# Properties predicted by machine learning for known or invented materials (not calculations)

crystal, space group, case, method, remark, result
interface between ScGa2 and Ga2AsSb(001), -, -, ML-r²SCAN, -, interface energy 0.46 J/m²
Cs2Ni3S4, Fmmm, nickel vacancy defect (VNi), ML-HSE06, further charges may be stable, transition level above valence band (+1/0) 0.26 eV
Ta5VC6, C2/m, -, "ML-r²SCAN, quasi-harmonic to first order", -, mean linear thermal expansion at 300 K by r2SCAN 5.9 10⁻⁶/K
junction between SrxCa1−xTiO3 (x = 0.5) and KTaxNb1−xO3 (x = 0.75) on AgNbO3(001), -, -, an ML model of a dielectric-dependent hybrid+SOC, this method failed a lab check, hole barrier from the first layer into the second 0.36 eV
NaCuIrF6, P42nm, -, ML-r²SCAN, -, estimated band gap 0.03 eV
Si3N4, Fd-3m, Nb on Si's site, ML-HSE06, further charges may be stable, transition level above valence band (0/-1) 4.25 eV
ZrNi3, Pmmn, -, ML-r²SCAN, -, estimated band gap 0.00 eV
Th2N, R-3m, (10-17) surface, ML-LDA, -, work function 3.15 eV
Pr2TmNi9Ru9Pt39, C2, (10-2) surface plane, ML-r²SCAN, -, work function 4.93 eV
CaCu3Ti2Rh2O12, Pn-3, "neutral oxygen vacancy defect (VO), O-rich", ML-r²SCAN, -, formation energy 2.66 eV
junction between β-Al0.5In0.25Ga1.25O3 and β-(AlxGa1−x)2O3 (x = 0.375) on β-Al0.75Ga1.25O3(−201), -, -, an ML model of a dielectric-dependent hybrid+SOC, this method failed a lab check, electron barrier from the first layer into the second 0.37 eV
Si3Ir2Cu3, R-3, "neutral copper vacancy defect (VCu), Cu-rich", ML-r²SCAN, -, formation energy 0.38 eV
interface between Rh2Sn and GaSb(100), -, -, ML-r²SCAN, -, interface energy 0.31 J/m²
W46Ni44In10 metallic glass, -, -, ML-r²SCAN, a learned potential made the glass, formation energy 0.27 eV/atom
Sr2V2O7, C2/m, "Mn on V's site, in the growth that favours it most", ML-r²SCAN with HSE06 band edges, further charges may be stable, formation energy with Fermi level in mid gap 1.80 eV
Cu8Si3Sn4VTe8Se8, Cm, -, ML-r²SCAN+rVV10, -, bulk modulus 51.7 GPa
monoclinic LaNbO4(110)/chalcopyrite-type CuPN2(101) stack, -, -, ML-r²SCAN+rVV10 with HSE06 band edges, -, valence offset (film less substrate) -1.53 eV
VSn3Ge4Pb4S12, Cm, -, ML-r²SCAN+rVV10, -, estimated band gap 0.52 eV
YInSn2, I4/mmm, (110) surface plane, ML-r²SCAN, -, work function 3.93 eV
Ni2CaWO6, P21/c, "(10-1) surface plane, from the bulk band edges", ML-HSE06, -, ionization potential 7.30 eV
junction between In0.1875Ga0.8125As0.6875Sb0.3125 and Al0.3125Ga0.6875P0.125Sb0.875 on GaAs(110), -, -, ML-HSE06+SOC, this method failed a lab check, hole barrier from the first layer into the second -0.31 eV
S dissolved in Rh at 600 K, -, -, ML-r²SCAN, -, free energy of segregation to grain boundaries -1.57 eV
junction between SrZrO3 and BaxCa1−xTiO3 (x = 0.5) on NdScO3(001), -, -, an ML model of a dielectric-dependent hybrid+SOC, this method failed a lab check, electron barrier from the first layer into the second -1.82 eV
Hf2Tm9SbO24, P2, -, ML-HSEsol, -, formation energy -3.30 eV/atom
Y6CuTe4AsSe7, R3m, -, ML-r²SCAN, -, bulk modulus 40.0 GPa
amorphous Co56B44, -, -, ML-r²SCAN, a learned potential made the glass, formation energy -0.05 eV/atom
HgCd2Se3, Cc, interstitial H, ML-HSE06, further charges may be stable, transition level above valence band (+1/0) 0.95 eV
Ba0.5Pb0.5TiO3/KTa0.75Sb0.25O3 on NdScO3(001), -, -, an ML model of a dielectric-dependent hybrid+SOC, this method failed a lab check, hole barrier from the first layer into the second 1.07 eV
Sc4O3, Cmmm, -, ML-PBEsol, -, resistivity at 300 K 38.1 μΩ cm
MgBe2O3, Imm2, O vacancy, ML-HSE06, further charges may be stable, transition level above valence band (0/-1) 6.57 eV
Ba2HfO4, I4/mmm, bromine-for-oxygen substitution (BrO), ML-r²SCAN with HSE06 band edges, further charges may be stable, transition level above valence band (+1/0) 4.84 eV
ordered NiSn0.25Ge0.75, Imm2, -, ML-r²SCAN, -, estimated band gap 0.00 eV